ML estimates for possibly hypothetical materials:

ML-r2SCAN+rVV10 with HSE06 band edges predicts that a rhombohedral Ni₃Se₂(101̄1) contact on cubic CrN(100) (remark: this method failed a lab check) has an electron barrier of 0.61 eV.
ML-r2SCAN predicts that Li dissolved in Pd at 650 K has a free energy of segregation to grain boundaries of -0.01 eV.
ML-r2SCAN gives CdGeAsP [Cc, no. 9] (at 300 K) an isotopically pure lattice thermal conductivity of 9.1 W/(m K).
ML-HSE06 predicts that ordered GeTe₀.₅S₀.₅(010) [Pmc2₁, no. 26] (from the bulk band edges) has an ionization energy of 4.58 eV.
ML-HSE06 gives the (001) surface of Ra3P2 [I-42d] (from the bulk band edges) an ionization energy of 2.79 eV.
ML-r2SCAN+rVV10 predicts that Sr3Si3Ni4B2 [P-4] has a shear modulus of 47.6 GPa.
ML-r2SCAN gives KLiCeO₃ [P2₁/m, no. 11] a mean electron mass of 46 m_e.
ML-r2SCAN predicts that the (0001) surface of Er3NiSi2 [P63/mmc] has a work function of 2.70 eV.
ML-HSE06 predicts that CaCrIrO₆ [P3̄1c, no. 163] has an electronic permittivity of 7.96.
ML-HSE06 + SOC predicts that In0.1875Al0.8125Sb/In0.375Ga0.625As0.4375Sb0.5625 on GaP(110) (remark: this method failed a lab check) has an electron barrier from the first layer into the second of 0.19 eV.
an ML model of a learned potential gives amorphous Te-As-Ga (24 at.% As and 11 at.% Ga, balance Te) a density of 5.40 g/cm³.
ML-r2SCAN gives Cs2Rb2TiO4 [P-1] a mean lattice thermal conductivity with one isotope of each element at 300 K by the Boltzmann equation in r2SCAN of 0.58 W/(m K).